Q: What does ML-r2SCAN with HSE06 band edges give for Li on Sc's site in ScSnNbO6 (P42nm) (remark: further charges may be stable)?
A: The transition level ε(−/0) measured from the VBM is 0.70 eV.

Task: estimate the ML-DD-RSH-CAM result for a N dopant on an O site in Ca1 O6 Si2 Zn1 (C2/c) (remark: further charges may be stable).
Answer: transition level ε(−/0) measured from the VBM 3.49 eV

Task: estimate the ML-r2SCAN with HSE06 band edges result for a Br dopant on a S site in gudmundite (FeSbS) (remark: further charges may be stable).
Answer: transition level ε(−/0) measured from the VBM 1.20 eV

Q: What does ML-r2SCAN+rVV10 with HSE06 band edges give for a Rb-on-Sn antisite defect in Ge2 Rb2 S9 Sn3 (C2/c) (remark: further charges may be stable)?
A: The transition level ε(−/0) measured from the VBM is 0.64 eV.